# Predictions of a model fitted to DFT for known or invented materials

According to ML-r2SCAN+U, BaLaCoRuO6 in P21, No. 4 has a volume scaling exponent of the magnetic moment of 0.2.

According to ML-r2SCAN, Sr3Cu4Si2 in C2/m, No. 12 has a volume scaling exponent of the magnetic moment of 0.1.

At the ML-r2SCAN level, Ac2MgIrO6 in C2/m, No. 12 shows a volume scaling exponent of the magnetic moment of 0.1.

At the ML-r2SCAN level, Zr2Al4GaIrRh2 in P222 shows a volume scaling exponent of the magnetic moment of 2.4.

At the ML-r2SCAN level, Mn2Si3Te8 in C2/m, No. 12 shows a volume scaling exponent of the magnetic moment of 0.2.

According to ML-r2SCAN+U, Ca2BiVO6 in C2/m, No. 12 has a volume scaling exponent of the magnetic moment of 0.2.

At the ML-r2SCAN level, MnAu8 in Immm, No. 71 shows a volume scaling exponent of the magnetic moment of 0.2.

At the ML-r2SCAN level, Ti6MnAs2 in P-62m, No. 189 shows a volume scaling exponent of the magnetic moment of 5.0.

According to ML-r2SCAN+U, Sb19CrO30 in P1, No. 1 has a volume scaling exponent of the magnetic moment of 0.0.

According to ML-r2SCAN, MnRh2WO6 in P-4m2, No. 115 has a volume scaling exponent of the magnetic moment of 0.2.

According to ML-r2SCAN, Ca2RuAuN in P4/mmm, No. 123 has a volume scaling exponent of the magnetic moment of 3.2.

According to ML-r2SCAN, ZnRuP2 in Pmc21, No. 26 has a volume scaling exponent of the magnetic moment of 3.1.